Compound & Space group & Method & Remark & Result \\
\hline
amorphous Hf39Al34Y27 oxide & - & ML-r2SCAN+rVV10 & a learned potential made the glass & formation energy per atom (E_form) -3.62 eV atom⁻¹ \\
Ba19La6Rh6N3O8 & P-3m1 & ML-r2SCAN+rVV10 & - & modulus of elasticity in shear 17.9 GPa \\
Tl3PbBr5 & P212121 & ML-r2SCAN+rVV10 & - & hole effective mass mp* 1.71 mₑ \\
Fe7(BP4O16)(PO4)4 & P1 & ML-r2SCAN+U & - & E_f -2.19 eV atom⁻¹ \\